Values estimated by a neural network for known or invented materials (not calculations).

Calculations on the (0001) surface of trigonal Na2Ti6P3Pb6 in P-31m with ML-r2SCAN+rVV10 yield a surface energy σ of 0.36 J/m^2.

With ML-r2SCAN+rVV10, we obtain for Pd (111) in contact with Pd2Si (11−21) (remark: this method failed a lab check) a W_sep of 3.64 J/m^2.

With ML-r2SCAN+rVV10 with HSE06 band edges, we obtain for a cubic Cr (100) contact to cubic KCl (100) (remark: this method failed a lab check) a Schottky barrier to the conduction band of 1.27 eV.

With ML-r²SCAN, we obtain for an isolated Sb impurity in cubic Sc in Im-3m a solution energy E_sol (elemental solute reference) of -2.16 eV.